# Properties predicted by machine learning for real and hypothetical materials

According to ML-DFT-r2SCAN, HfMn4Al8 [I4/mmm] has a CIELAB lightness L* of 76. At the ML-DFT-r2SCAN level, BaNi2InGe [P4/nmm] shows a CIELAB lightness L* of 78.